ML-r2SCAN meta-GGA predicts that Ru₂SeS₃ (I4₁/amd) has a bulk modulus B0 of 163 GPa.
ML-r2SCAN meta-GGA gives YCu5Al7 (Imm2) a bulk modulus B0 of 119 GPa.